Surrogate-model predictions for possibly hypothetical materials (not simulated directly)

| crystal | symmetry | system | method | result |
|---|---|---|---|---|
| Mg4Sb2O | I4/mmm | (110) slab | ML-r2SCAN | adsorption energy of NH3 by r2SCAN -1.00 eV |
| Cd7Co6AsI4 | P6_3/mmc | (10-11) slab | an ML model of the study of adsorption in HSE06+D4 (starting from r²SCAN's structures) | adsorption energy of H by HSE06+D4 -0.37 eV |
| Sc2Zr2N3 | C2/m | (31-1) surface | ML-RPBE | adsorption energy of CO by RPBE -2.50 eV |
| IrGeTe | Pbca | (001) slab | ML-r2SCAN | adsorption energy of H by r2SCAN -0.45 eV |
| ordered AlIn0.25Ga0.75Se2.25S0.75 | P-1 | (001) slab | an ML model of the study of adsorption in HSE06 (starting from r²SCAN+rVV10's structures) | adsorption energy of H by HSE06 0.84 eV |
| Mg2HfZr2 | I4/mmm | (112) slab | ML-RPBE | adsorption energy of H by RPBE -0.83 eV |
| Pm2AgHg | Fm-3m | (111) surface | an ML model of the study of adsorption in HSE06+D4 (starting from r²SCAN's structures) | adsorption energy of OH by HSE06+D4 -2.37 eV |
| ordered ZnTe0.25S0.75 | R3m | (11-20) slab | ML-RPBE | adsorption energy of H by RPBE 1.26 eV |
| Zn2Cr3IrSe8 | P4_332 | (100) slab | ML-RPBE | adsorption energy of H by RPBE -0.03 eV |
| FeSn | P6/mmm | (0001) slab | ML-RPBE | adsorption energy of O by RPBE -0.12 eV |
| SrMg4Si3 | P4/mmm | (111) slab | an ML model of the study of adsorption in HSE06 (starting from r²SCAN's structures) | adsorption energy of NH3 by HSE06 -0.78 eV |
| Mo5As3 | I4/mcm | (001) surface | an ML model of the study of adsorption in HSE06+D4 (starting from r²SCAN's structures) | adsorption energy of H by HSE06+D4 -0.75 eV |